# Properties predicted by machine learning for real and hypothetical materials

ML-HSE06 hybrid DFT run on weberite-type Tb3NbO7 (401) surface, from the bulk band edges (remark: 4f levels left out) finished: ionization energy = 7.1 eV
ML-r²SCAN+rVV10 run on K8Pu3HfBiS12 (1-10) surface (P-1, No. 2), from the bulk band edges finished: ionization energy = 3.4 eV
ML-HSE06 hybrid DFT run on Al16C8TeS7 (I-4), (121) surface, from the bulk band edges finished: ionization energy = 6.1 eV
ML-HSE06 hybrid DFT run on Dy2ZrO5 (Cmcm), (100) surface, from the bulk band edges (remark: 4f levels left out) finished: ionization energy = 6.4 eV
ML-HSE06 hybrid DFT run on GdYH2O2 (Pmc21), (100) surface, from the bulk band edges finished: ionization energy = 5.8 eV
ML-r2SCAN meta-GGA run on Mg2GaAlO5 (010) surface (Ima2, No. 46), from the bulk band edges finished: ionization energy = 7.2 eV
ML-HSE06 hybrid DFT run on CaCeN2 (R-3m), (10-14) surface, from the bulk band edges finished: ionization energy = 4.0 eV
ML-r²SCAN+rVV10 run on ordered Rb0.5K0.5NaTe (001) surface (P4mm, No. 99), from the bulk band edges finished: ionization energy = 3.2 eV
ML-r2SCAN meta-GGA run on okayamalite (Ca2SiB2O7), (100) slab, from the bulk band edges finished: ionization energy = 6.3 eV
ML-HSE06 hybrid DFT run on ordered Sn0.5Ge0.5Te0.5Se0.5 (110) surface (P21/m, No. 11), from the bulk band edges finished: ionization energy = 4.7 eV
ML-r2SCAN meta-GGA run on LiIn2PS2 (001) surface (I-4m2, No. 119), from the bulk band edges finished: ionization energy = 4.9 eV
ML-r²SCAN+rVV10 run on Na2CdSnBr6 (01-12) surface (R3, No. 146), from the bulk band edges finished: ionization energy = 6.0 eV
ML-r2SCAN meta-GGA run on CuHNO4 (11-20) surface (R-3, No. 148), from the bulk band edges finished: ionization energy = 7.7 eV
ML-r2SCAN meta-GGA run on Mg4PdO6 (11-20) surface (R-3c, No. 167), from the bulk band edges finished: ionization energy = 5.4 eV
ML-HSE06 hybrid DFT run on TiVF6 (100) surface (Fm-3m, No. 225), from the bulk band edges finished: ionization energy = 5.8 eV
ML-r²SCAN+U run on CaFe2(P2O7)2 (P-1), (10-1) surface, from the bulk band edges finished: ionization energy = 8.3 eV
ML-HSE06 hybrid DFT run on Sn2Ag2ZrTe5 (C2/m), (010) surface, from the bulk band edges finished: ionization energy = 4.6 eV
ML-r2SCAN meta-GGA run on V7Sb3O24 (P1), (100) surface, from the bulk band edges finished: ionization energy = 7.1 eV
ML-r2SCAN meta-GGA run on MgAs2O6 (001) surface (C2/m, No. 12), from the bulk band edges finished: ionization energy = 7.0 eV
ML-r2SCAN meta-GGA run on Cu(NO3)2 (copper dinitrate) (Pmn21, No. 31), (100) slab, from the bulk band edges finished: ionization energy = 7.7 eV
ML-HSE06 hybrid DFT run on ordered Rb0.75Na0.25O2 (103) surface (I-42m, No. 121), from the bulk band edges finished: ionization energy = 5.0 eV
ML-HSE06 hybrid DFT run on ordered Hf0.5Zr0.5Al2SiO7 (110) surface (P-1, No. 2), from the bulk band edges finished: ionization energy = 8.6 eV
ML-HSE06 hybrid DFT run on ThMo6Se2S6 (R-3), (0001) surface, from the bulk band edges finished: ionization energy = 5.5 eV
ML-HSE06 hybrid DFT run on Mg3V2Si4O14 (130) surface (C2/c, No. 15), from the bulk band edges finished: ionization energy = 6.5 eV
ML-r2SCAN meta-GGA run on orthorhombic dicalcium stannide (101) surface, from the bulk band edges finished: ionization energy = 3.2 eV
ML-r2SCAN meta-GGA run on Ba3ZnO4 (10-11) surface (R-3c, No. 167), from the bulk band edges finished: ionization energy = 3.5 eV
ML-HSE06 hybrid DFT run on BiSbO2S (010) surface (P21, No. 4), from the bulk band edges finished: ionization energy = 5.9 eV
ML-r2SCAN meta-GGA run on EuBr3·6H2O (P2/c), (10-2) surface, from the bulk band edges finished: ionization energy = 6.9 eV
ML-r²SCAN+U run on CrV2O6 (-113) surface (P-1, No. 2), from the bulk band edges finished: ionization energy = 6.6 eV
ML-HSE06 hybrid DFT run on SrHfTeO6 (0001) surface (P312, No. 149), from the bulk band edges finished: ionization energy = 6.0 eV
ML-r²SCAN+rVV10 run on SrZnOS (strontium zinc oxysulfide) (P212121, No. 19), (001) slab, from the bulk band edges finished: ionization energy = 5.2 eV
ML-HSE06 hybrid DFT run on Hf2N2Se (0001) surface (P-3m1, No. 164), from the bulk band edges finished: ionization energy = 6.5 eV